| Crystal | Functional | Remark | Zero-frequency dielectric constant |
|---|---|---|---|
| non-crystalline In0.46Zn0.4Sn0.14O1.37 | ML-r2SCAN | a learned potential made the glass | 15.1 |
| non-crystalline Ta0.62Al0.22Zn0.16O2.04 | ML-r2SCAN | a learned potential made the glass | 15.2 |
| non-crystalline Al0.47Zr0.46Ti0.07O1.765 | ML-r2SCAN | a learned potential made the glass | 16.5 |
| non-crystalline Sn0.54La0.41W0.05O1.845 | ML-r2SCAN | a learned potential made the glass | 18.3 |
| non-crystalline Al0.7Ti0.3O1.65 | ML-r2SCAN | a learned potential made the glass | 13.4 |
| non-crystalline Si0.7Li0.17B0.13O1.68 | ML-r2SCAN | a learned potential made the glass | 4.52 |
| non-crystalline S66Si34 | ML-r2SCAN | a learned potential made the glass | 4.75 |
| amorphous Sb26S74 | ML-r2SCAN | a learned potential made the glass | 13.8 |
| amorphous La54Zr26Ti20 oxide | ML-r2SCAN | a learned potential made the glass | 24.5 |
| amorphous Si-La-Bi-O (cation ratio Si:La:Bi = 80:13:7) | ML-r2SCAN | a learned potential made the glass | 6.62 |
| non-crystalline Si0.95Ta0.05OxNy (N/(N+O) = 0.27) | ML-r2SCAN | a learned potential made the glass | 5.42 |
| non-crystalline As10Bi46Se44 | ML-r2SCAN | a learned potential made the glass | 31.2 |
| non-crystalline La0.64Al0.36O1.5 | ML-r2SCAN | a learned potential made the glass | 20.0 |
| non-crystalline Ti0.4Si0.21W0.2Ge0.19O2.2 | ML-r2SCAN | a learned potential made the glass | 10.2 |
| amorphous Al74Mo26 oxynitride with 43% N | ML-r2SCAN | a learned potential made the glass | 13.2 |
| non-crystalline Si0.78La0.15Ca0.07OxNy (N/(N+O) = 0.5) | ML-r2SCAN | a learned potential made the glass | 10.3 |
| non-crystalline Y0.43Pb0.29Si0.28O1.495 | ML-r2SCAN | a learned potential made the glass | 15.6 |
| amorphous Si54W46 oxide | ML-r2SCAN | a learned potential made the glass | 6.32 |
| amorphous Zn65Pb19Nb16 oxide | ML-r2SCAN | a learned potential made the glass | 18.6 |
| amorphous Zn76In20Mg4 oxide | ML-r2SCAN | a learned potential made the glass | 13.0 |
| non-crystalline Y0.85Li0.15O1.35 | ML-r2SCAN | a learned potential made the glass | 17.4 |
| non-crystalline Zr0.54Al0.31La0.15O1.77 | ML-r2SCAN | a learned potential made the glass | 19.6 |
| amorphous Sn31W31Ga19Al19 oxide | ML-r2SCAN | a learned potential made the glass | 10.8 |
| non-crystalline In0.6Sn0.26W0.07Mg0.07O1.7 | ML-r2SCAN | a learned potential made the glass | 16.1 |
| amorphous Si43Hf36Ta21 oxide | ML-r2SCAN | a learned potential made the glass | 9.6 |
| non-crystalline Hf0.35Ga0.27Zr0.23Ti0.15O1.865 | ML-r2SCAN | a learned potential made the glass | 19.1 |
| non-crystalline Na0.6Sn0.23Al0.17O1.015 | ML-r2SCAN | a learned potential made the glass | 9.6 |
| amorphous Ni39Al29Ge24P8 oxide | ML-r2SCAN | a learned potential made the glass | 8.8 |
| amorphous As51Si16Te18Se15 | ML-r2SCAN | a learned potential made the glass | 12.8 |
| amorphous Sb44Si36Ge5Te15 | ML-r2SCAN | a learned potential made the glass | 25.0 |
| amorphous Si77P17Ba6 oxide | ML-r2SCAN | a learned potential made the glass | 4.60 |
| amorphous Zn60Sn26Mg14 oxide | ML-r2SCAN | a learned potential made the glass | 13.5 |